# Values estimated by a neural network (not calculations)

compound & space group & theory & result \\
\hline
MgRuIr6 & P4/mmm & ML-r2SCAN & Drude plasma energy ħΩ_p 5.53 eV \\
Zn4Ag4Te5O5 & P4/nmm & ML-r2SCAN & Drude plasma energy ħΩ_p 2.57 eV \\
NdHo3Co4Sn2 & Immm & ML-r2SCAN & Drude plasma energy ħΩ_p 1.91 eV \\
Nb3Mn2Ir & P4/mmm & ML-r2SCAN & Drude plasma energy ħΩ_p 4.25 eV \\
Hf3Pb2C2 & Pm & ML-r2SCAN & Drude plasma energy ħΩ_p 4.37 eV \\
Ba2InSbP & P21/m & ML-r2SCAN+rVV10 & Drude plasma energy ħΩ_p 2.06 eV \\
FIrIn2 & Cmcm & ML-r2SCAN & Drude plasma energy ħΩ_p 3.76 eV \\
La5Mg10Mn4Al8Pt10 & Pmmm & ML-r2SCAN & Drude plasma energy ħΩ_p 2.29 eV \\
Dy4ScIn2 & Cm & ML-r2SCAN & Drude plasma energy ħΩ_p 1.72 eV \\
CuAlON & P4/nmm & ML-r2SCAN & Drude plasma energy ħΩ_p 2.90 eV \\
ZrVPt4 & P-3m1 & ML-r2SCAN+rVV10, from the Fermi surface & average plasma frequency 3.83 eV \\
VFe3O6 & Cmmm & ML-r2SCAN & Drude plasma energy ħΩ_p 1.10 eV \\
Ca3CePt4 & Pm & ML-r2SCAN & Drude plasma energy ħΩ_p 2.75 eV \\
Mg5Ga12Sn2Pd & P63/mmc & ML-r2SCAN & Drude plasma energy ħΩ_p 4.94 eV \\
Y4Rh9Ti5 & R-3m & ML-r2SCAN & Drude plasma energy ħΩ_p 2.81 eV \\
Ti3FeAs2 & Pmc21 & ML-r2SCAN & Drude plasma energy ħΩ_p 1.54 eV \\
Y6SnAs2S3 & C2/m & ML-r2SCAN & Drude plasma energy ħΩ_p 3.73 eV \\
Y4PdPS2 & P2/m & ML-r2SCAN & Drude plasma energy ħΩ_p 2.80 eV \\
Ni5RuPt6 & Immm & ML-r2SCAN & Drude plasma energy ħΩ_p 4.70 eV \\
K3Nb8O10Br4 & P4mm & ML-r2SCAN, from the Fermi surface & average plasma frequency 1.67 eV \\
Ca3Mg2Au4Ga2 & P-3m1 & ML-r2SCAN & Drude plasma energy ħΩ_p 4.65 eV \\
TlZn2In16Bi6 & P4322 & ML-r2SCAN+rVV10 & Drude plasma energy ħΩ_p 4.09 eV \\
Zr4Zn19Pt7Au3 & P4/mmm & ML-r2SCAN & Drude plasma energy ħΩ_p 3.57 eV \\
Ti9Ge4Rh2Au3 & P42/mmc & ML-r2SCAN & Drude plasma energy ħΩ_p 2.08 eV \\